Neural-network predictions for materials that may not exist (not simulated directly).

We ran ML-r²SCAN on Ba6Ni25Pd6S28 in P4/mmm and found that its bulk modulus is 86 GPa.
When Al1 Cs2 F6 In1 in Fm$\bar{3}$m, cubic is calculated with ML-r2SCAN+rVV10, the bulk modulus is 44 GPa.
We ran ML-r²SCAN on Al4 Cu5 Mn3 Ni4 W1 in I4/mmm, tetragonal and found that its bulk modulus is 155 GPa.
We ran ML-r2SCAN+rVV10 on RbZnIF2 in Pnma and found that its bulk modulus is 27 GPa.
We ran ML-r²SCAN on Mo7 Si10 Sn6 V1 in Pmma, orthorhombic and found that its bulk modulus is 163 GPa.
We ran ML-r2SCAN+rVV10 on Cd2La2Se5 in Cmce and found that its bulk modulus is 65 GPa.
When FrPoF6 in R-3m is calculated with ML-r²SCAN, the bulk modulus is 17 GPa.
When Ga1 N6 Ta3 in C2, monoclinic is calculated with ML-r²SCAN, the bulk modulus is 193 GPa.